Estimates, from a fitted model

# ML-estimated Debye temperature [K]; ML-estimated hardness [GPa]; ML-estimated shear modulus μ [GPa]; ML-estimated thermal conductivity [W/mK]
LaSnH 294, 3.3, 40.2, 3.40
CrSI 219, 2.2, 17.3, 3.57
YbAu5 173, 2.3, 32.5, 62
CeMn4Ge4 379, 5.7, 67, 2.94
TlFe2Zr 294, 5.4, 56, 9.2
Hg10Cr0.4V1.6C 110, 1.2, 15.3, 5.3
NbPt2Ge2 214, 4.4, 44.1, 7.0
ZrMo2Se8 189, 2.0, 16.2, 1.46